Machine-learning estimates for known or invented materials (not first-principles results).

InGeSiAs [Cc] / ML-DFT-r2SCAN / formation energy: -0.1 eV/atom
phosphorus [Cmce], Bi as a dilute alloying solute / ML-r²SCAN+rVV10 / solution energy referenced to the solute's elemental chemical potential: 1.4 eV
CuCr2O7·2H2O [P21/c] / ML-DFT-HSE06 / estimated band gap E_g: 3.6 eV
calcium manganese nickel phosphide (CaMnNiP2) [I-4m2] / ML-DFT-r2SCAN / estimated band gap E_g: 0.0 eV
lithium indium aluminum sulfide (LiInAl4S8) [F-43m], (1 1 1) surface / an ML model of the study of adsorption in HSE06 (starting from r²SCAN+rVV10's structures) / HSE06 ΔE_ads(O): 1.0 eV
Ag2GeS3 [Cmc21] / ML-DFT-r2SCAN / ε_∞: 7.1
VIr deposited on AlP (001) / ML-r²SCAN with HSE06 band edges (remark: this method failed a lab check) / n-SBH: 0.7 eV
Cd on c-BN(110) / ML-r²SCAN with HSE06 band edges (remark: this method failed a lab check) / n-SBH: 1.8 eV
sodium strontium indium oxide (NaSrInO3) [Cmcm] / ML-DFT-r2SCAN / estimated band gap E_g: 2.3 eV
TlLa2RbGe2Te4Se4 [P1] / ML-r²SCAN and r²SCAN+rVV10 / ε_∞: 7.2
barium tin copper oxide (BaSnCuO4) [I4mm], at T = 300 K / ML-r²SCAN+U / phonon thermal conductivity of the isotopically pure crystal: 5 W/(m K)
Ba2LuO3Br [P4/nmm] / ML-DFT-r2SCAN / m_e*: 0.6 m_0